Estimates, from a fitted model

Columns: ML-estimated band-gap energy [eV]; ML-estimated hardness H [GPa]
RbGaSe₂ 2.7 1.2
Sr6YScTe3S6 2.2 2.8
Ba₄Sb₃I₀.₀₂Cl₀.₉₈O₈ 3.2 2.7
HgSe₀.₂₅S₀.₇₅ 0.74 0.53
Ba2AlBiS5 2.3 2.2
Rb₃AlP₂ 1.6 1.6
Gd2Ti1.84Zr0.16S2O5 1.9 6.2
NdAl(SbO₄)₂ 3.7 10
Rb₂AlCuTe₄ 1.2 1.2
Zn0.39Mn0.61S1.88 1.9 4.7
NaCaF₃ 10.8 1.2
Cs0.9Na0.1GdZnS3 3.6 2.2
CaMg1.9N2Zn0.1 3.2 7.4
ON₃ 4.2 1.2
rhombohedral Nb₆Rb₂NiCl₁₈ [#148] 1.0 2.6
Lu₀.₂O₄Pr₀.₈V 3.3 5.8